Machine-learning estimates, not calculations

| crystal | method | remark | work of separation [J/m^2] |
|---|---|---|---|
| Fm-3m Cs2PtCl6(110) on Fm-3m GeTe(110) | estimated r2SCAN+rVV10 | - | 0.24 |
| Sr(001)–layered boron nitride-structured BN(0001) interface | estimated r2SCAN+rVV10 | this method failed its lab check | 0.26 |
| NbP(103) grown on VTc(100) | estimated r2SCAN+rVV10 | - | 4.18 |
| P4/mmm MnIr(101) on F-43m AgI(111)B | estimated r2SCAN+rVV10 | this method failed a lab check: work of separation | 1.27 |
| AlB2(10-12) grown on Na(100) | estimated r2SCAN+rVV10 | - | 1.37 |
| CaHI(001) grown on Ga2AsP(100) [zincblende (110)] | estimated r2SCAN+rVV10 | - | 0.18 |
| CuGaSe2(110) grown on Li3Sb(110) | estimated r2SCAN+rVV10 | - | 0.72 |
| Ta2AlC(0001) grown on cubic CdSe(110) | estimated r2SCAN+rVV10 | this method failed a lab check: work of separation | 2.28 |
| R-3m Bi3Se4(0001) on P6/mmm YSi2(10-11) | estimated r2SCAN+rVV10 | - | 0.67 |
| Ru(10-10) grown on hexagonal CdS(10-10) | estimated r2SCAN+rVV10 | this method failed a lab check: work of separation | 1.97 |
| Fddd TiSi2(111) on Pm-3m TiIr3(100) | estimated r2SCAN+rVV10 | - | 4.95 |
| LaMg3(111) grown on LiPb(10-11) | estimated r2SCAN+rVV10 | - | 1.64 |
| MgB2(10-11) grown on hexagonal Co(10-11) | estimated r2SCAN+rVV10 | - | 3.52 |
| I41/amd Sn(100) on Cmcm TaB(010) | estimated r2SCAN+rVV10 | - | 3.39 |
| Pm-3n Nb3Au(100) on P63/mmc Ti3AlC2(0001) | estimated r2SCAN+rVV10 | - | 4.35 |
| P63/mmc Tm(0001) on P-3m1 Hf2N2S(01-11) | estimated r2SCAN+rVV10 | this method failed a lab check: work of separation | 2.6 |